Estimates for ideal, clean interfaces

Compound	Functional	Remark	Work of separation [J/m2]
P-3m1 Ni<sub>2</sub>In<sub>3</sub> (10-10) on an I-42d ZnGeAs<sub>2</sub> (110) substrate	ML-predicted r2SCAN+rVV10	this method failed a lab check: work of separation	1.63
P-3m1 MgBr2(0001) on P4/nmm BiOI(001)	ML-predicted r2SCAN+rVV10	-	0.16